Crystal & Symmetry & System & Functional & Result \\
\hline
Tl2Zn2Ca3Cu4O12 & I4/mmm & - & ML-r2SCAN+U & largest spin moment within a sphere 0.60 μB \\
triclinic ordered K0.75Li0.25MnSbO5 & P-1 & at 300 K & ML-r2SCAN+U & median free path (heat carriers) 25.2 nm \\
tetragonal Mg4MnRh & P4/mmm & - & ML-r²SCAN & Curie Weiss temperature 354 K \\
monoclinic Ca4Sb2O9 & P21/c & - & ML-HSE & predicted least direct gap with spin-orbit coupling 4.75 eV \\